Estimates, from a fitted model

Columns: ML-estimated Debye temperature [kelvin]; ML-estimated formation enthalpy [eV/atom]; ML-estimated mean atomic volume [Å³/atom]; ML-estimated highest zone-centre phonon frequency [meV]; ML-estimated Young modulus [GPa]
Cu0.9Pt1.1 is 301 -0.10 13.70 29 199
Si2AgAu7 is 166 -0.04 16.87 34 80
Ag8GeO6 is 196 -0.51 15.07 81 45.3
MgTcP2 is 464 -0.60 15.31 56 181
HfInP is 269 -0.86 19.77 40 131
KDy2Mn8Au2 is 261 -0.22 18.45 35 101
SrMgCr2O8 is 406 -2.34 13.96 120 78
Cs2Br4O11 is 174 -0.45 18.98 110 21.1
LiSc2As2 is 379 -1.27 18.75 43 126
Cr1.98Se0.75S2.25 is 359 -0.86 17.28 46 109
tetragonal MnAg2I4 (I-4, No. 82) is 98.9 -0.50 36.4 21 14.9
Ni4Sn2.31Sb9.69 is 237 -0.21 22.7 27 105
TaCoSi is 477 -0.67 13.30 57 347
Mn3Si1.95Sn0.05Te6 is 159 -0.37 27.7 58 36.4
Ba2Fe2AgSbAs2 is 244 -0.65 24.9 31 80
Fe2.1Ti0.9 is 490 -0.25 12.77 45 217
Rb2CdSn is 134 -0.26 41.4 20 18.6
Ca0.7Pr0.3P12Ru4 is 564 -0.65 15.34 62 231
LuCo2Si2C is 403 -0.57 12.90 86 214
Ba3Ge2As4 is 227 -0.90 30.5 33 59
TmSiAu2 is 202 -0.70 18.37 34 97
Ta2SnC is 297 -0.45 15.37 77 222
Ge2Rh3As3CS4 is 352 -0.45 17.30 81 144
orthorhombic Nd4S3O4 (Amm2, No. 38) is 316 -3.11 18.62 63 105
PrBPt2 is 225 -0.88 16.94 67 112
tetragonal SrPPt1.88Pd1.12 (P4/nmm, No. 129) is 197 -0.87 18.15 44 128
ClO2 (Fm-3m) is 193 0.07 17.34 140 18.9
Mn2B5BrO9 is 657 -2.49 9.95 160 185
MgPt7 is 260 -0.27 14.88 31 212
H14RuC16 is 288 0.06 9.75 390 15.6
cubic Ba2Os2O7 (Fd-3m, No. 227) is 333 -2.01 14.10 88 130
BeSiAs2 is 457 -0.29 18.75 69 142